Calculated results with some random noise added

[approximate HSE06] 4H-SiC (P63mc), complex of Be replacing a Si atom and a P atom occupying a Si site: binding energy (positive if they attract) (Be_Si(-1) + P_Si(+1) → Be_Si–P_Si(0)) = 0.24 eV